Surrogate-model predictions

- low quartz (SiO2), potassium-sodium pair (K_i–Na_i): ML-predicted HSE (remark: shallow levels aren't counted) (+2/0) thermodynamic transition level above the valence band edge 5.13 eV
- ZnO, tantalum-zinc pair (Ta_Zn–Zn_i): ML-estimated HSE (remark: shallow levels aren't counted) (+2/+1) thermodynamic transition level above the valence band edge 2.24 eV